Surrogate-model predictions

Within ML-estimated HSE06, Sb substituting for Zn next to one Y atom in place of a host Zn atom in wurtzite ZnO is found to have a stabilization energy of the pair in Sb_Zn(+3) + Y_Zn(+1) → Sb_Zn–Y_Zn(+4) of -1.31 eV.

Within ML-estimated r2SCAN, interstitial C atoms in charge state +2 in Ge (space group Fd-3m) (diamond-cubic) is found to have a migration energy of 0.67 eV.

Within ML-HSE06, a Cr atom at an interstitial site beside substitutional N on the O sublattice in Hf0.5Zr0.5O2 in hafnia's polar orthorhombic form, with Hf and Zr in alternate (001) planes is found to have a binding energy (attraction positive) for N_O(-1) + Cr_i(-2) → N_O–Cr_i(-3) of -0.05 eV.

Within ML-predicted HSE06, Se migration by the interstitial mechanism in HfO2 (space group P21/c) (monoclinic, charge 0) is found to have a long-range migration barrier of 2.09 eV.

The Be_C-Cu_i pair in C (space group Fd-3m) was studied in estimated HSE06, where its binding energy for Be_C(-1) + Cu_i(+1) → Be_C–Cu_i(0) equals 3.17 eV.

Within ML-r2SCAN, O hopping via vacancies in ZnTe (space group F-43m) (zinc-blende, on Te's site, paired with a vacancy of Te, charge +4) is found to have a migration energy of 1.45 eV.

Within ML-HSE06, substitutional Mg on the Ga sublattice next to a C atom at an interstitial site in wurtzite GaN (space group P63mc) (remark: shallow levels aren't counted) is found to have a +1/0 thermodynamic level (from VBM) of 1.69 eV.

Within surrogate HSE06, Pd on Si's site next to Pd on Si's site in silicon (remark: shallow levels aren't counted) is found to have a transition level below conduction band (0/-1) of 0.26 eV.

Within estimated HSE06, P on Se's site next to Ti on W's site in bulk 2H-WSe2 is found to have an energy released by the reaction P_Se(-1) + Ti_W(0) → P_Se–Ti_W(-1) of 0.06 eV.

Within ML-predicted HSE06, Hf on the Al sublattice and a single B atom replacing Al on neighbouring sites in α-Al2O3 is found to have a reaction energy gain for B_Al(0) + Hf_Al(+1) → B_Al–Hf_Al(+1) of 0.51 eV.

Within ML-estimated HSE06, P on N's site next to interstitial Fe in cubic BN is found to have a pair binding energy (P_N(0) + Fe_i(+1) → P_N–Fe_i(+1)) of 0.29 eV.

A single Cu interstitial directly beside the B-on-C substitution in 4H-SiC was studied in ML-HSE06, where its binding energy for B_C(-1) + Cu_i(+1) → B_C–Cu_i(0) equals 1.19 eV.